{"formula": "rhombohedral CdCs4N2", "sg": "R-3m", "xc": "ML-r2SCAN+rVV10", "valence band DOS mass [m0]": 3.78}
{"formula": "tetragonal Ga2Gd4N", "sg": "I4/mmm", "xc": "ML-r²SCAN", "absorption cross section per unit volume of a small sphere in water from 400 to 700 nm [μm²/μm³]": 18.5}